Neural-network predictions for possibly hypothetical materials:

ML-r2SCAN+rVV10 gives TlSrScBr6 (space group P-31c) (at 300 K) a monoisotopic lattice thermal conductivity of 0.40 W m-1 K-1.

ML-r2SCAN+rVV10 gives a Sb₂Te (0001)/orthorhombic BaTiO₃ (100) stack (remark: this method failed a lab check) a work per unit area to separate the interface into two free surfaces of 0.39 J/m^2.

ML-PBEsol with spin–orbit coupling gives Sr₃Zn₃Ag₃Bi₃Pt₂ (space group #107) a ρ(300 K) of 40.2 uOhm cm.

ML-r2SCAN+rVV10 gives amorphous As₂₀S₁₈Se₉Te₅₃ (remark: a learned potential made the glass) a modulus of elasticity of 17.7 GPa.

ML-DFT-r2SCAN gives La₄Au₃Cu (space group #6) a plasma energy ħω_p of 2.77 eV.

ML-r2SCAN+rVV10 gives amorphous As12Zr11S77 (remark: a learned potential made the glass) a density (d) of 2.80 g/cc.

ML-DFT-HSE06 predicts that BaU2O7 (space group I41/amd) has a high-frequency dielectric constant of 3.92.

ML-r2SCAN+rVV10 gives amorphous B59Si22W19 oxide (remark: a learned potential made the glass) a density (d) of 3.05 g/cc.

ML-DFT-r2SCAN predicts that ScCuAgZn (space group F-43m) has an E_f of -0.19 eV atom⁻¹.

ML-r2SCAN+rVV10 with HSE06 band edges predicts that Rh(111) on CaSnO3(001) (orthorhombic perovskite structure) has a ΦBn of 1.06 eV.

ML-DFT-r2SCAN predicts that Ti8Cd7CuO24 (space group R-3) has a lattice contribution to the thermal conductivity at room temperature (directional average, single isotope per element, r2SCAN + BTE) of 3.3 W m-1 K-1.

ML-HSE06 with spin–orbit coupling predicts that the InAs₀.₈₁₂₅P₀.₁₈₇₅–AlAs₀.₁₂₅Sb₀.₈₇₅ heterointerface, (001) orientation, at the in-plane lattice constant of GaSb (remark: this method failed a lab check) has a valence band step from AlAs₀.₁₂₅Sb₀.₈₇₅ to InAs₀.₈₁₂₅P₀.₁₈₇₅ of -0.17 eV.

ML-r2SCAN with hybrid band edges predicts that amorphous TiBeO3 on GaN (remark: a learned potential made the glass; this method failed a lab check) has a conduction band step from GaN to TiBeO₃ of 0.93 eV.

ML-HSE06 with spin–orbit coupling gives the AlAs–GaP₀.₈₇₅Sb₀.₁₂₅ heterointerface, (001) orientation, at the in-plane lattice constant of GaAs (remark: this method failed a lab check) a conduction band step from AlAs to GaP₀.₈₇₅Sb₀.₁₂₅ of 0.04 eV.

ML-r2SCANh gives Ag₃AsS₄ (space group #31) an E_f of -0.15 eV atom⁻¹.

ML-DFT-r2SCAN gives the (112̄0) surface plane of CaAg₅ (space group #191) a vacuum work function of 3.86 eV.

ML-DD-RSH-CAM predicts that Co on Mo's site in B2MoO6 (space group P42/mnm) (remark: further charges may be stable) has a trap level Et − Ev (+/0) of 0.62 eV.

ML-DFT-r2SCAN predicts that amorphous Al₀.₆₃La₀.₃₁Si₀.₀₆O₁.₅₃ (remark: a learned potential made the glass) has an εs of 13.3.

ML-HSE06 with spin–orbit coupling predicts that ZnSe/Al0.5Ga0.5As0.6875Sb0.3125 on Ge(110) (remark: this method failed a lab check) has a conduction band step from ZnSe to Al₀.₅Ga₀.₅As₀.₆₈₇₅Sb₀.₃₁₂₅ of 0.21 eV.

ML-DFT-r2SCAN predicts that the (131) surface of YPtH (space group Cmcm) has a vacuum work function of 3.45 eV.

ML-r2SCAN+rVV10 with HSE06 band edges predicts that the As₂Te₃ (001)/CaPdF₆ (011̄2) heterointerface has a valence band step from CaPdF₆ to As₂Te₃ of 3.55 eV.

ML-DFT-r2SCAN predicts that Co₂WO₃F₄ (space group #9) has an electronic dielectric permittivity εel (r2SCAN meta-GGA) of 3.63.

ML-DFT-r2SCAN predicts that a neutral Ni vacancy in Zr2NiSi2 (space group C2/m) (Ni-rich) has a defect formation energy of 2.03 eV.

ML-DFT-HSE06 gives Ge2As3S6Br (space group Pnma) a predicted band gap Eg of 2.37 eV.